Estimated by a model fitted to DFT

monoclinic HfO2, Ta substituting for Hf next to a Li atom at an interstitial site by ML-HSE06 (remark: shallow levels aren't counted) → transition level for +2/+1 relative to the VBM 4.24 eV
4H-SiC, one Sc atom in place of a host Si atom immediately neighbouring Sb substituting for C by surrogate HSE06 (remark: shallow levels aren't counted) → transition level above valence band (+2/+1) 0.3 eV
α-Al2O3, nearest-neighbour pair of Li occupying one Al site and an interstitial Cl atom by ML-predicted HSE06 → pair binding energy for a Fermi level at mid-gap 1.03 eV
diamond cubic Si in Fd-3m, P on Si's site next to interstitial C by ML-HSE06 → binding energy (attraction positive) for P_Si(+1) + C_i(-1) + e⁻ → P_Si–C_i(-1) 1.11 eV